Neural-network predictions for possibly hypothetical materials (not first-principles results):

Compound; Theory; Remark; Work of separation [J/m²]
α-CaF2(111)/rhombohedral Cs2O(0001) interface; ML-r2SCAN+rVV10; this method failed a lab check; 0.17
rhombohedral Bi(01-12)/hexagonal GaN(10-10) interface; ML-r2SCAN+rVV10; this method failed a lab check; 0.89
monoclinic TaSe3(10-1)/rhombohedral BaTiO3(11-20) interface; ML-r2SCAN+rVV10; this method failed a lab check; 0.38
marcasite-type NiSb2(101)/β-Co(111) interface, fit 2; ML-r2SCAN+rVV10; this method failed a lab check; 2.43
tetragonal Sr2Nb5O9(001)/tetragonal NdOBr(001) interface; ML-r2SCAN+rVV10; this method failed a lab check; 0.47
cubic CsHgF3(110)/rhombohedral Al4C3(0001) interface, fit 2; ML-r2SCAN+rVV10; this method failed a lab check; 1.32
cubic Co2MnSi(110)/trigonal Te(10-10) interface; ML-r2SCAN+rVV10; this method failed a lab check; 1.88
rhombohedral Sb(0001)/bct In(110) interface; ML-r2SCAN+rVV10; this method failed a lab check; 0.59
tetragonal Cr5B3(112)/hexagonal Ti(0001) interface; ML-r2SCAN+rVV10; this method failed a lab check; 5.66
tetragonal Sn(110)/monoclinic ZnAs2(100) interface; ML-r2SCAN+rVV10; this method failed a lab check; 0.73
face-centered cubic Pt(111)/tetragonal NbPd3(001) interface; ML-r2SCAN+rVV10; this method failed a lab check; 5.42
I4/mmm NbGa3(112) on F-43m ZnS(110); ML-r2SCAN+rVV10; this method failed a lab check; 0.95
hexagonal Hf(0001)/tetragonal Si3Ge(112) [diamond structure (110)] interface; ML-r2SCAN+rVV10; this method failed a lab check; 3.56
cubic InSb(110)/trigonal Ni2In3(01-11) interface, fit 3; ML-r2SCAN+rVV10; this method failed a lab check; 1.20
cubic SrTe(100)/cubic NaCl(110) interface; ML-r2SCAN+rVV10; this method failed a lab check; 0.42
cubic InP(110)/β-BeO2H2(001) interface; ML-r2SCAN+rVV10; this method failed a lab check; 0.50
hexagonal CdSe(10-10)/US2F2(0001) (R-3m) interface; ML-r2SCAN+rVV10; this method failed a lab check; 0.24
orthorhombic CaSnO3(001)/body-centered cubic W(110) interface; ML-r2SCAN+rVV10; this method failed a lab check; 3.58
hexagonal YSi2(10-11)/cubic RuSe2(100) interface, fit 2; ML-r2SCAN+rVV10; this method failed a lab check; 1.52
hexagonal Hf3Al3C5(0001)/hexagonal WSe2(0001) interface; ML-r2SCAN+rVV10; this method failed a lab check; 1.04
P63/mmc Lu(10-10) on Fm-3m YN(100); ML-r2SCAN+rVV10; this method failed a lab check; 1.86
P-421m BaSe3(001) on I-4 Cu2ZnSnS4(100); ML-r2SCAN+rVV10; this method failed a lab check; 0.87
hexagonal PtSb(10-10)/B1 NdS(100) interface; ML-r2SCAN+rVV10; this method failed a lab check; 1.38
P63/mmc BaNiO3(11-20) on Cc Cu2SnS3(010), fit 2; ML-r2SCAN+rVV10; this method failed a lab check; 1.08